Machine-learning estimates for materials that may not exist.

Calculations on tetragonal Cr₄SnSe₈ in I4/mmm with ML-r²SCAN yield a Drude plasma frequency of 1.5 eV.